{"compound": "triclinic LaAl₃Si₃O₁₂", "space_group": "P1̄, #2", "method": "ML-r2SCANh", "ε_inf": 2.96}